Estimated by a model fitted to DFT

crystal  functional  remark  result
film of Bi3Se4(0001) on Y3Ge5(010)  ML-r2SCAN+rVV10  -  work per unit area to separate the interface into two free surfaces 1.33 J/m^2
film of GaP(100) on Rb2O(100)  ML-r2SCAN+rVV10  -  work per unit area to separate the interface into two free surfaces 0.51 J/m^2
I41/amd YSi2(001) on Fm-3m CaF2(110)  ML-r2SCAN+rVV10  this method failed a lab check: work of separation  work per unit area to separate the interface into two free surfaces 0.44 J/m^2
film of Cu3Al(100) on CuInS2(101)  ML-r2SCAN+rVV10  this method failed a lab check: work of separation  work per unit area to separate the interface into two free surfaces 1.32 J/m^2
Fm-3m K2O(110) on Pm-3m RbAu(110)  ML-r2SCAN+rVV10  -  work per unit area to separate the interface into two free surfaces 0.46 J/m^2
Pnma TiB(101) on Pm-3m AuZn(111)  ML-r2SCAN+rVV10  -  work per unit area to separate the interface into two free surfaces 3.47 J/m^2
film of Ta2N(11-2-1) on GeSe(100)  ML-r2SCAN+rVV10  this method failed a lab check: work of separation  work per unit area to separate the interface into two free surfaces 2 J/m^2
film of TaSb2(001) on RbErS2(0001)  ML-r2SCAN+rVV10  this method failed a lab check: work of separation  work per unit area to separate the interface into two free surfaces 0.37 J/m^2
film of NdHg(100) on ZrN(100)  ML-r2SCAN+rVV10  -  work per unit area to separate the interface into two free surfaces 1.92 J/m^2
film of Ag2O3(010) on CaO(100)  ML-r2SCAN+rVV10  -  work per unit area to separate the interface into two free surfaces 1.86 J/m^2
P42/mnm CoGa3(001) on P4/mmm TiAlN2(001) [rock salt (100)]  ML-r2SCAN+rVV10  -  work per unit area to separate the interface into two free surfaces 2.43 J/m^2
film of Ru(10-10) on MoN(10-10)  ML-r2SCAN+rVV10  -  work per unit area to separate the interface into two free surfaces 4.42 J/m^2
V(110) on Si3N4(10−10) (α-silicon nitride structure)  ML-r2SCAN+rVV10  this method failed its lab check  reversible work per unit area to separate the interface into two free surfaces 3.52 J/m^2
film of HoTl(111) on Na2Se(111)  ML-r2SCAN+rVV10  this method failed a lab check: work of separation  work per unit area to separate the interface into two free surfaces 0.68 J/m^2
P4/mbm V3B2(110) on Pm-3m AuZn(100)  ML-r2SCAN+rVV10  -  work per unit area to separate the interface into two free surfaces 3.88 J/m^2
film of PtAl(111) on YB4(100)  ML-r2SCAN+rVV10  -  work per unit area to separate the interface into two free surfaces 3.32 J/m^2
film of TaTe4(100) on ScPt3(110)  ML-r2SCAN+rVV10  -  work per unit area to separate the interface into two free surfaces 1.92 J/m^2
film of WSe2(0001) on Cu2HgSiTe4(001)  ML-r2SCAN+rVV10  -  work per unit area to separate the interface into two free surfaces 0.28 J/m^2
P63/mmc BN(0001) on R3m RbIO3(11-20)  ML-r2SCAN+rVV10  -  work per unit area to separate the interface into two free surfaces 0.29 J/m^2
Ba(110) on Ti-ended Ti2GaC(0001) (211 MAX structure)  ML-r2SCAN+rVV10  this method has passed no lab check, and failed one on pairs that react  reversible work per unit area to separate the interface into two free surfaces 1.78 J/m^2
P63/mcm Ti5Si3(10-10) on P3121 GaAsO4(01-12)  ML-r2SCAN+rVV10  this method failed a lab check: work of separation  work per unit area to separate the interface into two free surfaces 3.98 J/m^2
film of NdHg(110) on Ir2Si(100)  ML-r2SCAN+rVV10  -  work per unit area to separate the interface into two free surfaces 3.73 J/m^2
film of Zr2Ni(110) on GaSb(100)  ML-r2SCAN+rVV10  this method failed a lab check: work of separation  work per unit area to separate the interface into two free surfaces 3.19 J/m^2
film of V2AlC(10-10) on ZrGe(010)  ML-r2SCAN+rVV10  -  work per unit area to separate the interface into two free surfaces 2.26 J/m^2
P63/mmc Zr(10-11) on P4/mmm TiAl(101)  ML-r2SCAN+rVV10  -  work per unit area to separate the interface into two free surfaces 3.48 J/m^2
film of perovskite CaSnO3(010) on KNiF3(100)  ML-r2SCAN+rVV10  -  work per unit area to separate the interface into two free surfaces 2.15 J/m^2
film of CuTe(001) on Na2HgO2(001)  ML-r2SCAN+rVV10  this method failed a lab check: work of separation  work per unit area to separate the interface into two free surfaces 0.23 J/m^2
film of Pb(111) on BeS(110)  ML-r2SCAN+rVV10  this method failed a lab check: work of separation  work per unit area to separate the interface into two free surfaces 0.37 J/m^2
film of TbHg(100) on NbIr(110)  ML-r2SCAN+rVV10  -  work per unit area to separate the interface into two free surfaces 3.5 J/m^2
film of Zr3AlN(001) on Ca3SiO(110)  ML-r2SCAN+rVV10  this method failed a lab check: work of separation  work per unit area to separate the interface into two free surfaces 1.59 J/m^2
film of TiW(110) [bcc (110)] on Rh(110)  ML-r2SCAN+rVV10  -  work per unit area to separate the interface into two free surfaces 6.21 J/m^2
Pm-3m LaCd(100) on P-3m1 SrMg2As2(0001)  ML-r2SCAN+rVV10  this method failed a lab check: work of separation  work per unit area to separate the interface into two free surfaces 1.27 J/m^2